Properties predicted by machine learning (not simulated directly):

CaIn5Mg4 (P4/mmm) / ML-r2SCAN / daylight transmission at 10 nm thickness: 22.7 %
sodium manganate (Cmcm) / ML-r2SCAN+U / sound velocity vT (shear mode): 2.64 km s⁻¹
Cu2La2Pt (Immm) / ML-r2SCAN / stiffness coefficient c12: 68 GPa
Al7In7MoRu7V10 (F-43m) / ML-r2SCAN / bare Drude plasma energy: 1.58 eV
BeP2Zn2 (I4_1/amd) / ML-HSE06 / index of refraction: 3.11
Mg6Ni2Pd (P-3m1) / ML-r2SCAN / stiffness coefficient c11: 138 GPa
CoLa2Pt3Si4 (P-4m2) / ML-r2SCAN / estimated Eg^SOC: 0.00 eV
BaCaPt4Y2Zr10 (P4/mbm) / ML-r2SCAN / daylight transmission at 10 nm thickness: 24.7 %
amorphous Sb29Si42S29 / ML-r2SCAN+rVV10 (remark: a learned potential made the glass) / bond length (mean): 2.437 Å
LiPb(11-20) [R-3m]/HfW2(100) [Fd-3m] interface / ML-r2SCAN+rVV10 / contact potential Vc: -0.29 eV
amorphous Ti44Si38Zr18 oxide / ML-r2SCAN+rVV10 (remark: a learned potential made the glass) / mean coordination of the cations: 4.93
Ag3Ca2Cu7Ni5Y (Fddd) / ML-r2SCAN / absorptive part of the interband relative permittivity at 5 eV: 4.66
O12S4SbV (P2_1/c) / ML-r2SCAN / effective hole mass for density of states calculations: 7.8 mₑ
CaRuZn3 (P3) / ML-r2SCAN / bare Drude plasma energy: 2.66 eV
CoO8RhSb2 (P2_1/m) / ML-r2SCAN+U / bulk modulus under hydrostatic loading: 183 GPa
SrH3SBr3 (Cm) / ML-r2SCAN / bandgap (r2SCAN, SOC not included): 4.87 eV
P2Te3 (P2_1/c) / ML-r2SCAN+rVV10 shifted to the HSE06 gap / direct-transition absorption onset at α = 1 × 10⁴ cm⁻¹: 1.66 eV
ordered Ga0.5Al0.5P (R3m), substitutional silicon impurity at the phosphorus site (SiP), in the growth that favours it most / ML-r2SCAN with HSE06 band edges (remark: further charges may be stable) / defect formation energy of the -1 charge state for EF at the valence band edge: 1.94 eV
Zr2Ti2TeRh4 (P4/mmm) / ML-r2SCAN (remark: probably metallic, and in good metals electrons carry most of the heat) / minimum lattice thermal conductivity: 0.792 W/mK
VPd6Sn (P4/mmm) / ML-r2SCAN / energy of formation including the spin-orbit interaction: -0.38 eV per atom
Eu3PaAs3S (Pnma) / ML-r2SCAN+rVV10 / hyperbolic window width: 0.000 eV
La6S14UZn2 (P3) / ML-r2SCAN / stiffness coefficient c33: 87 GPa
BiC16Ga3Li4O32 (R32) / ML-r2SCAN / mean sound speed: 2.65 km s⁻¹
Ag2Ga3Ir9MgSr14 (R-3m) / ML-r2SCAN / imaginary part of the dielectric function at 633 nm: 14.3
CaO3Sr2 (P-3m1) / ML-r2SCAN+rVV10 shifted to the HSE06 gap / refractive index n (λ = 589 nm): 1.85
BaGaOs (P6_3/mmc) / ML-r2SCAN / absorptive part of the interband relative permittivity at 2 eV: 14.2
HfNi2O4 (P1), at 300 K / ML-r2SCAN / phonon frequency below which 90% of the heat is carried: 121 cm^-1
AlLi2NiS11V2Y3 (C2/c), at 300 K / ML-r2SCAN / phonon thermal conductivity (κph): 1.80 W/mK
GeNiO4Zn (Imma) / ML-r2SCAN+U and PBEsol+U / IR intensity summed over all modes: 4078 km/mol
CsNb3O8 (C2/c), at 300 K / ML-r2SCAN / percentage of lattice thermal conductivity from wave-like tunnelling: 20.6
Os2PdSn (I4/mmm) / ML-r2SCAN / Fermi-level spin polarization: -7 %
BaIn2IrMg (P4/mmm) / ML-r2SCAN / cell volume per atom: 27.3 Å³ per atom